* (103) ZrIrPtZn surface (space group I-4m2): ML-DFT (r2SCAN) surface energy 2.07 J/m²
* (0001) Pt7Au2 surface (space group P-31m): ML-DFT (r2SCAN) surface energy 1.09 J/m²